Estimates from a network trained on simulations for real and hypothetical materials (not calculations)

formula	method	remark	Schottky barrier Φ$_{p}$ [eV]
CaMg$_{2}$–O-terminated diamond(111) interface	ML-r2SCAN with HSE06 band edges	this method failed a lab check	1.08
VAu$_{2}$–InAlP$_{2}$(001) interface	ML-r2SCAN with HSE06 band edges	this method failed a lab check	1.05
VB–Si(111) interface, with Bi segregated at the interface	ML-r2SCAN with HSE06 band edges	this method failed a lab check	0.72
VPd$_{3}$–GaAs(110) interface	ML-r2SCAN with HSE06 band edges	this method failed a lab check	0.56
LaPd$_{5}$–β-Ga$_{2}$O$_{3}$(100) interface	ML-r2SCAN with HSE06 band edges	this method failed a lab check	3.94
Pd$_{2}$Ge–AlGaN$_{2}$(000$\bar{1}$) interface	ML-r2SCAN with HSE06 band edges	this method failed a lab check	1.40
Y$_{2}$Au–AlGaN$_{2}$(0001) interface	ML-r2SCAN with HSE06 band edges	this method failed a lab check	2.91
Cu$_{2}$As–ZnO(10$\bar{1}$0) interface	ML-r2SCAN with HSE06 band edges	this method failed a lab check	2.31
Hf5Si3 on c-BN(001)	ML-r2SCAN with HSE06 band edges	this method failed a lab check	2.68
TaPt$_{3}$–N-terminated diamond(100) interface	ML-r2SCAN with HSE06 band edges	this method failed a lab check	2.00
TaGe$_{2}$–ZnO(10$\bar{1}$0) interface	ML-r2SCAN with HSE06 band edges	this method failed a lab check	2.66
TaV2 on AlGaN2(10-10)	ML-r2SCAN with HSE06 band edges	this method failed a lab check	2.57
Ru$_{2}$B$_{3}$–ZnO(10$\bar{1}$0) interface	ML-r2SCAN with HSE06 band edges	this method failed a lab check	2.57
ErS–Si(100) interface	ML-r2SCAN with HSE06 band edges	this method failed a lab check; 4f levels left out	0.63
CaSi$_{2}$–BP(001) interface	ML-r2SCAN with HSE06 band edges	this method failed a lab check	1.01
Hf$_{2}$Au–N-terminated diamond(100) interface	ML-r2SCAN with HSE06 band edges	this method failed a lab check	1.82
Re2P on Si(001), with segregated Bi	ML-r2SCAN with HSE06 band edges	this method failed a lab check	0.69
Fe$_{3}$Si–ZnSe(001) interface	ML-r2SCAN with HSE06 band edges	this method failed a lab check	1.10
GdSi$_{2}$–O-terminated diamond(100) interface	ML-r2SCAN with HSE06 band edges	this method failed a lab check; 4f levels left out	1.98
TaPt$_{3}$–Si(110) interface, with Sr segregated at the interface	ML-r2SCAN with HSE06 band edges	this method failed a lab check	0.59
Nb3Ga2 on Si(110), with segregated Sn	ML-r2SCAN with HSE06 band edges	this method failed a lab check	0.75
PdSn–AlN(0001) interface	ML-r2SCAN with HSE06 band edges	this method failed a lab check	3.10
TiCr2 on InGaAs2(001)	ML-r2SCAN with HSE06 band edges	this method failed a lab check	0.57
TiNi$_{2}$Ga–diamond(100) interface	ML-r2SCAN with HSE06 band edges	this method failed a lab check	1.21
Ti$_{3}$SiC$_{2}$–4H-SiC(0001) interface	ML-r2SCAN with HSE06 band edges	this method failed a lab check	2.05
TiAl–SiGe(110) interface	ML-r2SCAN with HSE06 band edges	this method failed a lab check	0.52
Ni3B on β-Ga2O3(-201)	ML-r2SCAN with HSE06 band edges	this method failed a lab check	3.87
Ti$_{3}$SiC$_{2}$–BeTe(001) interface	ML-r2SCAN with HSE06 band edges	this method failed a lab check	0.84
HfIr$_{3}$–ZnS(001) interface	ML-r2SCAN with HSE06 band edges	this method failed a lab check	2.22
CrPt$_{3}$–4H-SiC(0001) interface	ML-r2SCAN with HSE06 band edges	this method failed a lab check	1.29
TaRh$_{3}$–Si(110) interface	ML-r2SCAN with HSE06 band edges	this method failed a lab check	0.50
Gd–SiGe(100) interface	ML-r2SCAN with HSE06 band edges	this method failed a lab check; 4f levels left out	0.78